Neural-network predictions for possibly hypothetical materials

PaMoO4 (protactinium molybdenum oxide) in #109 / ML-r²SCAN / modulus of rigidity: 57 GPa